Properties predicted by machine learning for materials that may not exist:

- Si0.0625Ge0.9375/Ge on Si(110): ML-HSE06+SOC (remark: this method failed a lab check) electron barrier from the first layer into the second -0.01 eV
- Co2NbGa (space group No. 194), Co_Nb + Nb_Co antisite pair, charge: 0: ML-r²SCAN energy to exchange two nearby atoms 1.97 eV